{"formula": "Zn₂FeGeS₄", "sg": "P1", "xc": "ML-r2SCAN", "effective mass (holes) [m0]": 5.2}
{"formula": "Fr₆Te₂S", "sg": "Pnma", "xc": "ML-r²SCAN+rVV10", "effective mass (holes) [m0]": 4.0}
{"formula": "SrZn₂MoN₄", "sg": "P6̄m2", "xc": "ML-r2SCAN", "effective mass (holes) [m0]": 1.21}
{"formula": "C₁₆H₁₅ClN₂O₂S", "sg": "P1̄", "xc": "ML-r²SCAN+rVV10", "effective mass (holes) [m0]": 10.5}
{"formula": "Cs2ZnGeSe4", "sg": "Fddd", "xc": "ML-r²SCAN+rVV10", "effective mass (holes) [m0]": 1.73}
{"formula": "Cs₂KInF₆", "sg": "C2", "xc": "ML-r2SCAN", "effective mass (holes) [m0]": 15.6}
{"formula": "Ni₃(BO₃)(AsO₄)", "sg": "P6̄", "xc": "ML-r2SCAN", "effective mass (holes) [m0]": 9.4}
{"formula": "ZnCr₂VO₆", "sg": "P1", "xc": "ML-r²SCAN+U", "effective mass (holes) [m0]": 5.6}
{"formula": "K₄NaLiNbVTe₈", "sg": "P2/c", "xc": "ML-r²SCAN+rVV10", "effective mass (holes) [m0]": 0.94}
{"formula": "K₁₁Tl₆Cl₂₉", "sg": "C2/m", "xc": "ML-r²SCAN+rVV10", "effective mass (holes) [m0]": 6.3}
{"formula": "RbCuWTe4", "sg": "I-4", "xc": "ML-r²SCAN+rVV10", "effective mass (holes) [m0]": 0.89}
{"formula": "FrBe₂InF₈", "sg": "P2₁", "xc": "ML-r2SCAN", "effective mass (holes) [m0]": 24.7}